These calculated values have been blurred a little, so none is exact.

The short answer is that the approximate HSE06 hybrid DFT pair binding energy for neutral defects (positive means attraction) for As on N's site next to C on N's site in wurtzite GaN (P63mc) is about 0.3 eV.
Within the approximate HSE06 hybrid DFT approximation, the pair binding energy for neutral defects (positive means attraction) for interstitial O next to Sn replacing In (O_i–Sn_In) in c-In2O3 takes the value about -0.06 eV.
[approximate HSE06 hybrid DFT] The pair binding energy for neutral defects (positive means attraction) for B on C's site next to Be on Si's site in 4H-SiC (P63mc) (remark: B_C–Be_Si can rearrange into a lower defect) is about 1.30 eV.
If you need the pair binding energy for neutral defects (positive means attraction) for interstitial Ga next to Be replacing Ga (Ga_i–Be_Ga) in β-Ga2O3 (remark: Be_Ga–Ga_i(+2) has rearranged away from the named sites), approximate HSE06 hybrid DFT gives about 4.96 eV.
